Please note that all values here are machine-learned estimates of the indicated method's results, not actual calculations or measurements. Some random noise has been added.

For Al (111)/tetragonal zirconia-type HfO₂ (001) with F at a coverage of 0.39 ML between film and substrate (remark: this method failed a lab check: a work of adhesion's change between two substrates), the work of separation after relaxation expected from ML-r2SCAN+rVV10 is 2.00 J/m².
For the work of separation (relaxed, with the impurity staying on whichever surface gives the lower energy) for Al (111) deposited over B at 2.3 atoms per nm² on SnO₂ (110) (remark: not checked against measurements), the ML-DFT-r2SCAN value is about 1.3 J/m².
For Re (0001) on tetragonal zirconia-type HfO₂ (101) with C at a dose of 6.7e14 cm^-2 where the two meet (remark: this method failed a lab check: a work of adhesion's change between two substrates), the ML-r2SCAN+rVV10 work of separation (relaxed, with the impurity staying on whichever surface gives the lower energy) is about 0.9 J/m².
In the case of N-terminated ε-TaN-type TaN (112̄1) covered first with C impurities at 8.6e14 cm⁻² and then with Ni (111) (remark: this method has passed no lab check, and failed one on pairs that react), the film-substrate work of separation (including relaxation, with the impurity remaining on the surface where it is more stable) from ML-r2SCAN+rVV10 is 2.8 J/m².
If ML-DFT-r2SCAN is used for RuAl (110) on VC (110) with 8.3 F atoms per square nanometre between them (remark: not checked against measurements), the resulting relaxed separation energy per unit area is about 1.6 J/m².
The ML-DFT-r2SCAN prediction for the relaxed separation work (lower of the values for leaving the impurity on the film or on the substrate) of the Y (0001)/Mo-terminated Mo₂B (001) interface after the addition of 1.2e15 atoms/cm² of S (remark: not checked against measurements) is 1.3 J/m².
Entry for V (110) on LiTaO₃ (101̄0) with Mn impurities at 1.3e15 cm⁻² where the two meet (remark: not checked against measurements): ML-DFT-r2SCAN impurity-modified work of separation = 1.6 J/m².
